Estimated by a model fitted to DFT

## Tl(10-11)/PtGe(001)
ML-predicted r2SCAN+rVV10 results
work of separation W_sep: 1.4 J m-2

## Ta2B(001)/MgAl2O4(100)
ML-predicted r2SCAN+rVV10 results
remark: this method failed a lab check: work of separation
work of separation W_sep: 2.9 J m-2

## AlB2(0001)/Zn2SnO4(101) [spinel (111)]
ML-predicted r2SCAN+rVV10 results
remark: this method failed a lab check: work of separation
work of separation W_sep: 1.9 J m-2

## P42/n Zr3Ge(100) on R-3 La4Ti3O12(10-14)
ML-predicted r2SCAN+rVV10 results
remark: this method failed a lab check: work of separation
work of separation W_sep: 2.3 J m-2

## Pt(110)/LaRh2(111)
ML-predicted r2SCAN+rVV10 results
work of separation W_sep: 3.9 J m-2

## SrMg(110)/cubic CdS(110)
ML-predicted r2SCAN+rVV10 results
remark: this method failed a lab check: work of separation
work of separation W_sep: 1.7 J m-2

## Pm-3m Sc3InN(110) on Pm-3m LaZn(110)
ML-predicted r2SCAN+rVV10 results
work of separation W_sep: 2.3 J m-2

## Pm-3m YPt3(111) on P-62m Pt2Ge(11-21)
ML-predicted r2SCAN+rVV10 results
work of separation W_sep: 3.1 J m-2